Machine-learning estimates, not calculations

rock-salt MgO, Li interstitial adjacent to the Zn_Mg substitutional defect; surrogate HSE06; binding energy (positive if they attract) (between neutral defects): 1.07 eV